Estimates, from a fitted model

# ML-estimated thermal conductivity k [W/(m K)]; ML-estimated shear modulus G [GPa]
HgS₂: 1.50 19.2
SmLuMgHg₃Te₇: 0.472 16.3
Mg₃Ru: 20.3 34.9
KBiTeCl₂: 0.62 10.9
CoSbTe: 5.4 67
Y₀.₉₆Fe₀.₀₄F₃: 3.28 46.0
K₃Sm₃W₆N₄O₃₄: 1.47 24.4
K9BiTe6: 0.65 7.8
Cd0.65Mn0.35Te: 1.55 13.1
Fe₂Cu₃P₄O₁₆: 3.73 45.7
LaGdO₃: 2.12 65
K₂GeO₃: 2.52 21.0
LiSF₇: 1.62 7.9
CuBiSBr₂ (Cmcm): 0.72 15.4
Cd₂Si: 7.4 33.3
MnW₈Se₃S₁₅: 26.2 38.7
Ca0.2Sr0.8F2: 3.58 35.8
Cr₂NiSn₂Se₈: 1.41 26.3
Cd₀.₈₂Sr₀.₁₈F₂: 1.55 30.0
FeScSe (Pbca): 3.68 47.1
HgSbSeCl2: 0.492 10.8
PtAs₃: 9.7 70
Cd₀.₈₈Zn₀.₁₂Te: 2.47 14.9
TiCoRh₄: 30.6 114
In₂S₅: 1.37 15.6
Zn₂Sb₂Se₅: 0.95 16.4
KNa₃Se₂: 2.63 13.6
ScSb₂Cl₁₃: 0.95 5.3
Ga₂GePbS₆: 0.98 19.2
Li₄Ca₂TiSi₃: 2.45 31.4
YSbSe₂O: 1.65 27.2
Y0.98Sc0.02VO4 (I41/amd): 9.5 52